Si2H12KrN4F10 (P-1) was studied in ML-r²SCAN + SOC, where its conduction-band spin splitting equals 0.0 meV.
C26H34Br4Ru2 (P-1) was studied in ML-r²SCAN + SOC, where its conduction-band spin splitting equals 0.0 meV.
Within ML-r²SCAN + SOC, C4H10ClN (Pnma) is found to have a conduction-band spin splitting of 0.0 meV.
Na2LiAlN2 (C2/m) was studied in ML-r²SCAN + SOC, where its conduction-band spin splitting equals 0.0 meV.
RaSr3Zn4H16 (I41/a) was studied in ML-r²SCAN + SOC, where its conduction-band spin splitting equals 0.0 meV.
Within ML-r²SCAN + SOC, CsK7Y8Se12S4 (P-1) is found to have a conduction-band spin splitting of 0.0 meV.
K2SrCd2Se4 (C2/m) was studied in ML-r²SCAN + SOC, where its conduction-band spin splitting equals 0.0 meV.
Within ML-r²SCAN + SOC, B2S(TeS4)2 (Immm) is found to have a conduction-band spin splitting of 0.0 meV.
Within ML-r²SCAN + SOC, samarium zirconate (C2/m) is found to have a conduction-band spin splitting of 0.0 meV.
Within ML-r²SCAN + SOC, Ba14V6O29 (P1) is found to have a conduction-band spin splitting of 0.1 meV.
PdC6Rh4Br8Cl2 (Pmna) was studied in ML-r²SCAN + SOC, where its conduction-band spin splitting equals 0.0 meV.
C16H17NO4HfCa (P21) was studied in ML-r²SCAN + SOC, where its conduction-band spin splitting equals 0.0 meV.
Within ML-r²SCAN + SOC, CaAg2WS4 (Pma2) is found to have a conduction-band spin splitting of 13.5 meV.
Within ML-r²SCAN + SOC, Fr2K4Rb6YLu3Cl24 (P1) is found to have a conduction-band spin splitting of 0.1 meV.
Within ML-r²SCAN + SOC, MgAlIO6 (Pm) is found to have a conduction-band spin splitting of 0.0 meV.
Within ML-r²SCAN + SOC, Cs3RbH12Pd2O12 (R-3) is found to have a conduction-band spin splitting of 0.0 meV.
Na2HfSeO2 (C2/m) was studied in ML-r²SCAN + SOC, where its conduction-band spin splitting equals 0.0 meV.
Within ML-r²SCAN + SOC, SrCa2MoN4 (Pmn21) is found to have a conduction-band spin splitting of 0.1 meV.
SrLaMgAl2Ge3O12(OH) (P21/m) was studied in ML-r²SCAN + SOC, where its conduction-band spin splitting equals 0.0 meV.
SrBiInS4 (P21/m) was studied in ML-r²SCAN + SOC, where its conduction-band spin splitting equals 0.0 meV.
ZnS2O6F2 (R-3) was studied in ML-r²SCAN + SOC, where its conduction-band spin splitting equals 0.0 meV.
C11H11FCs2O (P21) was studied in ML-r²SCAN + SOC, where its conduction-band spin splitting equals 0.0 meV.
Within ML-r²SCAN + SOC, copper stannate (P21/c) is found to have a conduction-band spin splitting of 0.0 meV.
KMnO4 (Pnma) was studied in ML-r²SCAN + SOC, where its conduction-band spin splitting equals 0.0 meV.
Rb14LiY8Sb7O30 (Pm) was studied in ML-r²SCAN + SOC, where its conduction-band spin splitting equals 0.1 meV.
Within ML-r²SCAN + SOC, Ga2PoS4 (I4/m) is found to have a conduction-band spin splitting of 0.0 meV.
Within ML-r²SCAN + SOC, As3CuS5 (C2/m) is found to have a conduction-band spin splitting of 0.0 meV.
Within ML-r²SCAN + SOC, phospham (P212121) is found to have a conduction-band spin splitting of 0.1 meV.
Within ML-r²SCAN + SOC, Si5H11F3N2 (P-1) is found to have a conduction-band spin splitting of 0.0 meV.
Within ML-r²SCAN + SOC, Sr14Ta6O29 (P1) is found to have a conduction-band spin splitting of 0.0 meV.
K3BiSb6Se12 (P-3) was studied in ML-r²SCAN + SOC, where its conduction-band spin splitting equals 0.0 meV.
Within ML-r²SCAN + SOC, Rb2TlInCl6 (Fm-3m) is found to have a conduction-band spin splitting of 0.0 meV.